Machine-learning estimates, not calculations

F-43m ZnS (110)/P-3m1 CaMg2As2 (0001) interface by ML-r2SCAN+rVV10 → work of separation 0.77 J m⁻²
Ce(001) on HfSi2(111) (C49 structure) by ML-r2SCAN+rVV10 (remark: this method has passed no lab check, and failed one on pairs that react) → work of separation 3.02 J m⁻²
R3m MoS2 (0001)/I4/mmm PbF4 (001) interface by ML-r2SCAN+rVV10 → work of separation 0.29 J m⁻²
P6_3/mmc AuSn (10-11)/Pm-3m ThRh3 (110) interface by ML-r2SCAN+rVV10 → work of separation 3.52 J m⁻²
Pnma CoB (210)/Cmc2_1 K2Se3 (010) interface by ML-r2SCAN+rVV10 (remark: this method failed a lab check: work of separation) → work of separation 1.43 J m⁻²
Fd-3m ScNi2 (110)/P6_3/mmc Zn (0001) interface by ML-r2SCAN+rVV10 → work of separation 3.16 J m⁻²
I4_1/a SrZnF4 (001)/Pm-3m KZnF3 (100) interface by ML-r2SCAN+rVV10 → work of separation 0.73 J m⁻²
Pm-3m RuAl (110)/Fm-3m Co2FeAl (110) interface by ML-r2SCAN+rVV10 → work of separation 4.17 J m⁻²